Machine-learning estimates, not calculations

1. Fe2P-type Pd$_2$Si(10$\bar{1}$1) with an Ag(001) overlayer: ML-predicted r2SCAN+rVV10 (remark: this method has passed no lab check, and failed one on pairs that react) interfacial cleavage energy 2.15 J/m²
2. ScB$_{12}$(100) on RuB$_2$(110): ML-predicted r2SCAN+rVV10 work of separation (WoS) 3.33 J/m²
3. ScPt(110) on BaS(100): ML-predicted r2SCAN+rVV10 (remark: this method failed a lab check: work of separation) work of separation (WoS) 0.81 J/m²
4. CoPt(101) on CoGe(110): ML-predicted r2SCAN+rVV10 work of separation (WoS) 3.34 J/m²